Sr8Pu2PClO16 (P2_1/c) / ML-r²SCAN + SOC / CB spin-splitting coefficient α: 0.0000 eV Å
La14Ga10Sn10Pd (P-42_1m) / ML-DFT-r2SCAN / volume-normalised absorption cross-section of a small spherical particle in water over 700–1350 nm: 4.56 μm²/μm³